1. YSb3S6 in Pmn21, (010) surface: ML-r2SCAN VBM depth below vacuum 6.06 eV
2. rhombohedral Sr8Y15GdO32 (strontium yttrium gadolinium oxide) in R-3m, (10-11) face: ML-r2SCAN VBM depth below vacuum 4.23 eV
3. triclinic Li2O7Te2 (001) in P-1: ML-r2SCAN VBM depth below vacuum 7.61 eV
4. monoclinic Na3O12S2Te (010) in Cc: ML-r2SCAN VBM depth below vacuum 6.95 eV
5. Fe3TaO7 in C2/m, (001) surface: ML-r2SCAN VBM depth below vacuum 6.27 eV
6. orthorhombic TlNaSc2Te4 (thallium sodium scandium telluride) in Cmcm, (010) face: ML-r2SCAN VBM depth below vacuum 4.12 eV
7. K2Ca6Tl16Sb2Te17 in C2221, (100) surface: ML-r2SCAN+rVV10 VBM depth below vacuum 4.34 eV
8. Ca2PdN2 in P42/mbc, (001) surface: ML-r2SCAN VBM depth below vacuum 2.69 eV
9. hexagonal AgRhS2 (silver rhodium sulfide) in P6_3/mmc, (11-20) face: ML-r2SCAN+rVV10 VBM depth below vacuum 5.55 eV
10. LaBi3O6 in C2/c, (100) surface: ML-r2SCAN+rVV10 VBM depth below vacuum 4.98 eV
11. Y2TeSe2 in Pnma, (100) surface: ML-r2SCAN+rVV10 VBM depth below vacuum 5.60 eV
12. trigonal Cs6SSe2 (0001) in P-3: ML-r2SCAN+rVV10 VBM depth below vacuum 2.42 eV
13. Hg3MoSeO9 in Fmmm, (111) surface: ML-r2SCAN VBM depth below vacuum 7.20 eV
14. trigonal CdO6Sb2 (0001) in P312: ML-r2SCAN VBM depth below vacuum 7.34 eV
15. orthorhombic CaV2O6 (calcium vanadium oxide) in Pnma, (001) face: ML-r2SCAN VBM depth below vacuum 7.45 eV
16. Np4Nb6N15F5 in P321, (10-11) surface: ML-r2SCAN VBM depth below vacuum 5.40 eV
17. monoclinic GeK8S16Zn11 (010) in C2: ML-r2SCAN VBM depth below vacuum 4.39 eV
18. MgCdSeS in P3m1, (11-20) surface: ML-r2SCAN+rVV10 VBM depth below vacuum 6.18 eV
19. rhombohedral B2Ge3N6 (0001) in R-3c: ML-r2SCAN VBM depth below vacuum 6.21 eV
20. cubic WO3 (tungsten oxide) in I23, (100) face: ML-r2SCAN VBM depth below vacuum 8.20 eV
21. AgSnSbO3 in Cc, (010) surface: ML-r2SCAN VBM depth below vacuum 5.17 eV
22. cubic ordered CsTe0.25Se0.75 (210) in P2_13: ML-r2SCAN+rVV10 VBM depth below vacuum 3.01 eV
23. monoclinic Mg6STe5 (131) in C2/m: ML-r2SCAN+rVV10 VBM depth below vacuum 5.11 eV
24. hexagonal Cs4Cu6O5 (cesium copper oxide) in P6_3/m, (0001) face: ML-r2SCAN+rVV10 VBM depth below vacuum 2.43 eV
25. InScSO6 in P-31c, (0001) surface: ML-r2SCAN VBM depth below vacuum 7.76 eV
26. double perovskite Ba2O6WZn (110): ML-r2SCAN VBM depth below vacuum 5.82 eV
27. BaGa2O4 in Pna21, (100) surface: ML-r2SCAN VBM depth below vacuum 5.00 eV
28. NaGeBO4 in I-4, (102) surface: ML-r2SCAN VBM depth below vacuum 6.56 eV
29. monoclinic B6CsIK2O10 (010) in Cm: ML-r2SCAN VBM depth below vacuum 5.65 eV
30. TaNb2FeO9 in P1, (110) surface: ML-r2SCAN VBM depth below vacuum 7.07 eV
31. monoclinic CsInSb4 (cesium indium antimonide) in C2, (001) face: ML-r2SCAN VBM depth below vacuum 3.07 eV
32. BaI2 in Fm-3m, (111) surface: ML-r2SCAN VBM depth below vacuum 6.52 eV